Surrogate-model predictions

cubic ScAl<sub>3</sub>(100)/tetragonal Hf<sub>2</sub>Si(001) junction by ML-estimated r2SCAN+rVV10 => W<sub>sep</sub> 3.94 J/m^2
trigonal Sc<sub>2</sub>C(0001)/rhombohedral CaSnF<sub>6</sub>(01-12) junction by ML-estimated r2SCAN+rVV10 (remark: this method failed a lab check: work of separation) => W<sub>sep</sub> 4.59 J/m^2
orthorhombic SrY<sub>2</sub>O<sub>4</sub>(001)/trigonal La<sub>2</sub>O<sub>2</sub>S(0001) junction by ML-estimated r2SCAN+rVV10 => W<sub>sep</sub> 1.18 J/m^2
tetragonal W<sub>2</sub>B(101)/TiO<sub>2</sub>(101) (I4<sub>1</sub>/amd) junction by ML-estimated r2SCAN+rVV10 (remark: this method failed a lab check: work of separation) => W<sub>sep</sub> 2.28 J/m^2
tetragonal MoO<sub>2</sub>(101)/cubic LiGa(110) junction by ML-estimated r2SCAN+rVV10 => W<sub>sep</sub> 1.91 J/m^2
Pd(111) on CuAl2-type Ta<sub>2</sub>B(101) by ML-estimated r2SCAN+rVV10 (remark: this method has passed no lab check, and failed one on pairs that react) => W<sub>sep</sub> 4.91 J/m^2
RbLaS2(0001) grown on Ag3AsS4(010) by ML-estimated r2SCAN+rVV10 => W<sub>sep</sub> 0.26 J/m^2
Fm-3m LuS(100) on F-43m SiC(100) by ML-estimated r2SCAN+rVV10 (remark: this method failed a lab check: work of separation) => W<sub>sep</sub> 3.57 J/m^2
Pm-3m ScRh3(100) on C2/c Cu6Sn5(001) by ML-estimated r2SCAN+rVV10 => W<sub>sep</sub> 3.61 J/m^2
tetragonal Fe<sub>2</sub>B(001)/rhombohedral TeO<sub>3</sub>(01-12) junction by ML-estimated r2SCAN+rVV10 (remark: this method failed a lab check: work of separation) => W<sub>sep</sub> 5.03 J/m^2
cubic LuMg(100)/tetragonal TiAl(001) junction by ML-estimated r2SCAN+rVV10 => W<sub>sep</sub> 2.84 J/m^2
cubic Co<sub>2</sub>MnGa(110)/hexagonal PdTe(10-11) junction by ML-estimated r2SCAN+rVV10 => W<sub>sep</sub> 2.33 J/m^2
hexagonal Ta<sub>4</sub>AlC<sub>3</sub>(0001)/cubic YPt<sub>2</sub>(100) junction by ML-estimated r2SCAN+rVV10 => W<sub>sep</sub> 4.11 J/m^2
monoclinic TiO(20-1)/cubic GeTe(100) junction by ML-estimated r2SCAN+rVV10 (remark: this method failed a lab check: work of separation) => W<sub>sep</sub> 1.7 J/m^2
hexagonal Lu(0001)/cubic TbZn(110) junction by ML-estimated r2SCAN+rVV10 => W<sub>sep</sub> 2.41 J/m^2
tetragonal IrO<sub>2</sub>(100)/cubic Co<sub>2</sub>FeAl(110) junction by ML-estimated r2SCAN+rVV10 => W<sub>sep</sub> 3.42 J/m^2